Ca2OTa (space group Pmn21) was studied in ML-r2SCAN+rVV10, where its predicted bandgap energy equals 0.00 eV.
Within ML-r2SCAN meta-GGA, amorphous Hf74Te18Au8 oxide (remark: a learned potential made the glass) is found to have a static relative permittivity ε_r of 18.2.
PtBi3Au (space group Cmc2_1) was studied in ML-r2SCAN meta-GGA, where its plasma frequency equals 3.85 eV.
Within ML-r2SCAN+rVV10 with HSE06 band edges, B(10-11) contacted by tetragonal MoO2(100), fit 2 (remark: this method failed a lab check) is found to have an n-type barrier height of 1.80 eV.
AgCdCl4·4H2O (space group P-1) was studied in ML-r2SCAN+U+rVV10, where its formation energy from the elements equals -1.06 eV per atom.
Within ML-r2SCAN with HSE06's shift, Mg22.4Ti18.4O59.2 glass (remark: a learned potential made the glass; this method failed a lab check) is found to have a predicted optical gap E_opt from Tauc extrapolation of 4.36 eV.
Within an ML model of the study of adsorption in HSE06+D4 (starting from r2SCAN+rVV10's structures), a CuHo3SiSe7(11-20) slab (space group P6_3) is found to have an oxygen adsorption energy E_ads at the HSE06-D4 level of 0.32 eV.
In31RuP32 (space group Cmm2) was studied in ML-r2SCAN+rVV10, where its hole eff. mass equals 1.47 m_0.
The As(Se) defect in Al3AgAs2Se2 (space group P-4m2) was studied in ML-r2SCAN+rVV10 with HSE06 band edges (remark: further charges may be stable), where its E(-1/0) - E_VBM equals 1.08 eV.
Within ML-r2SCAN meta-GGA, Hf25.8Si6.4Al1.3O66.4 glass (remark: a learned potential made the glass) is found to have a static relative permittivity ε_r of 14.9.
Within ML-r2SCAN meta-GGA, TlZn3LaO6 (space group R3m) is found to have an effective mass of electrons of 0.31 m_0.
Within ML-r2SCAN with HSE06's shift, B27.6Al7.4Mg6.2O58.8 glass (remark: a learned potential made the glass; this method failed a lab check) is found to have a predicted optical gap E_opt from Tauc extrapolation of 7.13 eV.
Within ML-r2SCAN with HSE06 band edges, the Be(Si) defect in CdBeSi2P4 (space group I-4) (remark: further charges may be stable) is found to have an E(-1/0) - E_VBM of 0.25 eV.
Within ML-HSE06 hybrid DFT, Zn3MoN4 (space group I-42m) is found to have a predicted bandgap energy of 2.83 eV.
Zn3Pr6Sr3Cs2O16 (space group I4mm) was studied in ML-r2SCAN, quasi-harmonic to first order, where its direction-averaged linear expansion coefficient α_L(300 K) computed with the r2SCAN functional equals 12.0 ×10⁻⁶ K⁻¹.
Er2Pt deposited on ZnTe(110) was studied in ML-r2SCAN meta-GGA, where its interfacial energy σ equals -0.62 J m-2.